Machine-learning estimates for real and hypothetical materials

compound, symmetry, theory, result
Ca3Ru4Si4, No. 139, ML-DFT-r2SCAN, daylight transmittance of a 10 nm film 36.7 %
Ag3CuSe2, No. 6, ML-DFT-r2SCAN, r2SCAN band gap without spin-orbit coupling 0.23 eV